Machine-learning estimates, not calculations

formula, theory, remark, work of interfacial separation [J m-2]
iron(100)/strontium(0001) interface, ML-estimated r²SCAN+rVV10, -, 1.65
LiZn(110)/magnesium fluoride (101) interface, ML-estimated r²SCAN+rVV10, this method failed a lab check: work of separation, 0.72
nickel diantimonide (010)/Cr3C(011) interface, ML-estimated r²SCAN+rVV10, -, 3.07
niobium(110)/neodymium(III) sulfide (101) interface, ML-estimated r²SCAN+rVV10, this method failed a lab check: work of separation, 1.82